Estimates from a network trained on simulations for possibly hypothetical materials (not calculations):

Q: What does ML-RPBE give for a (111) slab of Cu6ZnO8 [Fm-3m, no. 225]?
A: The adsorption energy of atomic oxygen at the GGA-RPBE level is 2.96 eV.

Q: What does ML-r²SCAN give for aluminum containing dissolved selenium at 750 kelvin?
A: The GB segregation free energy is -0.88 eV.

Q: What does ML-HSE give for Tl3CaCd2F9 [P-3m1, no. 164]?
A: The high-frequency relative permittivity is 2.89.

Q: What does ML-r2SCAN+rVV10 give for P63/mmc MoTe2(0001) on P3121 BeF2(10-11) (remark: this method failed a lab check)?
A: The work of separation W_sep is 0.17 J m-2.

Task: estimate the ML-r²SCAN result for Li2YHfN3 [P2/m, no. 10].
Answer: predicted electronic band gap 1.59 eV

Task: estimate the ML-HSE result for nitrogen replacing tellurium (NTe) in MgTe2 (magnesium ditelluride) [Pa-3, no. 205] (remark: further charges may be stable).
Answer: E(0/-1) - E_VBM 0.06 eV

Q: What does ML-r2SCAN with HSE06 band edges give for a vacancy on the tellurium sublattice (VTe) in InTeO3 [P-31m, no. 162] (remark: further charges may be stable)?
A: The E(+1/0) - E_VBM is 0.77 eV.

Q: What does ML-DD-RSH-CAM with spin-orbit coupling give for Ni6(OH)S5Cl [P21/m, no. 11]?
A: The predicted electronic band gap is 2.15 eV.